# Predictions of a model fitted to DFT for materials that may not exist (not calculations)

ML-r2SCAN meta-GGA gives In5MgAg6 [#65] a Drude plasma frequency of 7.46 eV.
ML-r2SCAN+rVV10 gives MnLa2BaSe5 [#176] an effective mass of holes of 2.83 m₀.
ML-r2SCAN meta-GGA predicts that the (001) surface of YAg2In2 [Pnma] has a vacuum work function of 4.02 eV.
ML-r2SCAN+rVV10 with HSE06 band edges predicts that Cs vacancy in CsCdSb [P-1] (remark: further charges may be stable) has a trap level Et − Ev (0/-) of 0.07 eV.
ML-r2SCAN meta-GGA gives Ti on amorphous ZrO2 (remark: a learned potential made the glass) a work of separation with slabs frozen at the interface geometry of 4.85 J/m².
ML-r2SCAN+rVV10 gives Ca4RbK2CsSb4 [#143] an electron effective mass of 0.51 m₀.
ML-r2SCAN meta-GGA gives Ba3Sc deposited on a-Al2O3 (remark: a learned potential made the glass) a work of separation with slabs frozen at the interface geometry of 2.72 J/m².
ML-r2SCAN meta-GGA gives NaLi6Nb3In4C6Se2 [P-6m2] an electron-phonon resistivity at 300 K of 23.8 μΩ cm.
ML-r2SCAN meta-GGA predicts that Rh2IrGa3Se9 [#75] has an estimated band gap of 0.87 eV.
ML-HSE06 hybrid DFT predicts that As30Ga14Se41Te15 glass (remark: a learned potential made the glass) has an estimated E_gap (excl. tail states) of 1.81 eV.
ML-r2SCAN meta-GGA predicts that Co2YLiP2 [#164] has an electron-phonon resistivity at 300 K of 24.6 μΩ cm.
ML-r2SCAN+rVV10 predicts that MoCrMn2Ca2O12 [#149] has a shear modulus G of 49 GPa.
an ML model of the study of a defect (r2SCAN+rVV10, against HSE06's band edges) gives interstitial H in CaGa2Te4 [Cccm] (remark: further charges may be stable) a defect formation enthalpy at mid-gap EF under the growth conditions most favourable to the defect of 1.53 eV.
ML-r2SCAN+rVV10 gives the interface between Pt(001) and B-terminated aluminium diboride-structured VB2(0001) (remark: this method failed a lab check) a work of separation of 4.39 J/m².
ML-r2SCAN meta-GGA predicts that 37.9In2O3–48.3ZnO–13.8SnO2 glass (mol%) (remark: a learned potential made the glass) has a static dielectric constant of 15.3.
ML-r2SCAN meta-GGA gives a (1 2 1)-oriented surface of IrCu18Ga2In2Al [#82] a vacuum work function of 4.72 eV.
ML-r2SCAN+rVV10 gives 63GeO2–19.2Ga2O3–13In2O3–4.8Al2O3 glass (mol%) (remark: a learned potential made the glass) an E-modulus of 90 GPa.
ML-r2SCAN meta-GGA predicts that Ni2Cr2MnTe2 [#12] (remark: without LO-TO splitting) has a highest-frequency Γ mode without LO–TO splitting of 257 cm^-1.
ML-r2SCAN meta-GGA gives Cu3Se2 [#166] a formation enthalpy of -0.12 eV atom⁻¹.
ML-r2SCAN meta-GGA gives a dilute Ru solute in face-centered cubic Pd an E_sol relative to the pure solute element of 0.49 eV.
ML-HSE06+SOC predicts that In0.4375Ga0.5625P/AlAs0.125P0.875 on In0.3125Ga0.6875As(110) (remark: this method failed a lab check) has a conduction band step from In0.4375Ga0.5625P to AlAs0.125P0.875 of -0.06 eV.
ML-r2SCAN+rVV10 with HSE06 band edges predicts that Sn(100) on Na2O(110) (antifluorite structure) has an n-SBH of 0.52 eV.
ML-r2SCAN meta-GGA gives a neutral nitrogen monovacancy in PtTi2N [#166] (N-rich chemical potentials) a formation enthalpy of 3.92 eV.
ML-r2SCAN meta-GGA gives Ca3Mo deposited on a-HfSiO4 (remark: a learned potential made the glass) a work of separation with slabs frozen at the interface geometry of 2.80 J/m².
ML-r2SCAN+rVV10 with HSE06 band edges gives a NiTe2 contact to ML α-In2Se3 (octahedral In down) (remark: this method failed a lab check) an n-SBH of -0.33 eV.
ML-HSE06 hybrid DFT predicts that indium-site magnesium in corundum-type In2S3 (remark: further charges may be stable) has a trap level Et − Ev (0/-) of 0.22 eV.
ML-r2SCAN+U predicts that a (1 1 0)-oriented surface of TcNa3O4 [#13] has a γ_surf of 0.65 J/m².
ML-r2SCAN+rVV10 gives the interface between Nb(110) and spinel-structured MgGa2O4(001) (remark: this method failed a lab check) a work of separation of 1.55 J/m².
ML-r2SCAN meta-GGA predicts that a (1 1 1)-oriented surface of SnGa10Se6S4 [#14] has an ionisation energy of 5.55 eV.
ML-r2SCAN+rVV10 with HSE06 band edges predicts that an Ir(100) contact to ML PtS2 (remark: this method failed a lab check) has an n-SBH of 1.27 eV.
an ML model of the study of a defect (r2SCAN, against HSE06's band edges, with one trapped carrier's self-interaction removed) gives Ni on Y's site in Y2MgO2Se2 [P-4m2] (remark: further charges may be stable) a defect formation enthalpy at mid-gap EF under the growth conditions most favourable to the defect of 1.69 eV.
ML-HSE06+SOC predicts that a GaAs1−xPx (x = 0.5)/In0.1875Al0.0625Ga0.75As heterostructure, coherently strained to (001)-oriented In0.125Ga0.875As (remark: this method failed a lab check) has a valence band step from In0.1875Al0.0625Ga0.75As to GaAs0.5P0.5 of -0.09 eV.